Approximate values: calculated results with some random noise added.

In the approximate HSE06 description of a Be–vacancy defect pair (BeB–VAs) in c-boron monoarsenide (remark: Be_B–v_As can rearrange into a lower defect; v_As(0) can rearrange into a lower defect), the binding energy (positive if they attract) (between neutral defects) is about 2.73 eV.
Method: approximate HSE06; property: binding energy (positive if they attract) (between neutral defects); structure: a Ge–N defect pair (GeSi–NSi) in Si (elemental silicon); value: about 0.40 eV.
With exchange and correlation described by approximate HSE06, the binding energy (positive if they attract) (between neutral defects) for S on O's site next to Sn on Zn's site in wurtzite ZnO (P63mc) is -0.32 eV.
We report the approximate HSE06 binding energy (positive if they attract) (between neutral defects) for a Zn–vacancy defect pair (ZnIn–VIn) in InP (indium(III) phosphide) (remark: Zn_In–v_In(0) can rearrange into a lower defect; the host may rearrange around Zn_In–v_In(0); Zn_In–v_In can rearrange into a lower defect; v_In(0) can rearrange into a lower defect; the host may rearrange around v_In(0); v_In can rearrange into a lower defect) as about 2.27 eV.
For a Cl–vacancy defect pair (ClTe–VTe) in CdTe (cadmium(II) telluride) (remark: the host may rearrange around Cl_Te–v_Te(+1)), approximate HSE06 gives the binding energy (positive if they attract) (between neutral defects) as 0.10 eV.
Approximate HSE06 puts the binding energy (positive if they attract) (between neutral defects) for a Mg–vacancy defect pair (MgGa–VAs) in GaAs (gallium(III) arsenide) (remark: v_As can rearrange into a lower defect) at 2.1 eV.
Based on approximate HSE06, the binding energy (positive if they attract) (between neutral defects) for La on Zr's site next to interstitial H in monoclinic ZrO2 (P21/c) is estimated at about 4.94 eV.
For a Mg–N defect pair (MgIn–NO) in bixbyite indium sesquioxide (Ia3̄), approximate HSE06 gives the binding energy (positive if they attract) (between neutral defects) as about 1.51 eV.
With exchange and correlation described by approximate HSE06, the binding energy (positive if they attract) (between neutral defects) for Sc on Hf's site next to Ta on Hf's site in monoclinic HfO2 (P21/c) is 3.95 eV.
As for a Hf–vacancy defect pair (HfAl–VLa) in rhombohedral lanthanum aluminum oxide (remark: the host may rearrange around Hf_Al–v_La(0)), the binding energy (positive if they attract) (between neutral defects) with approximate HSE06 comes out at about 5.35 eV.
The approximate HSE06 binding energy (positive if they attract) (between neutral defects) for a Zr–vacancy defect pair (ZrAl–VN) in AlN (aluminium nitride) is about 2.37 eV.
Note on a C–vacancy defect pair (CAl–VAl) in alpha-aluminium oxide (remark: v_Al can rearrange into a lower defect): binding energy (positive if they attract) (between neutral defects) with approximate HSE06 is 5.41 eV.
Approximate HSE06 | a Si–H defect pair (Si_As–Hᵢ) in cubic boron monoarsenide | binding energy (positive if they attract) (between neutral defects) | 2.02 eV
As for an Al–Si defect pair (AlGa–SiGa) in GaN (gallium(III) nitride), the binding energy (positive if they attract) (between neutral defects) with approximate HSE06 comes out at -0.04 eV.
Going by approximate HSE06, the binding energy (positive if they attract) (between neutral defects) for Hf on Y's site next to N on O's site in cubic Y2O3 (Ia-3) should be 3.6 eV.
Entry for Ga on Zr's site next to Ge on Zr's site in monoclinic ZrO2 (P21/c): approximate HSE06 binding energy (positive if they attract) (between neutral defects) = about 0.7 eV.
With approximate HSE06, the binding energy (positive if they attract) (between neutral defects) for Cl on O's site next to interstitial O in monoclinic ZrO2 (P21/c) (remark: Cl_O–O_i(0) has rearranged away from the named sites) is about 2.54 eV.
The approximate HSE06 data give the binding energy (positive if they attract) (between neutral defects) for a Sn–vacancy defect pair (SnGa–VZn) in InGaZnO₄ (indium gallium zinc oxide) (P2/m, an ordered alloy) (remark: the host may rearrange around v_Zn(0)) as 2.74 eV.
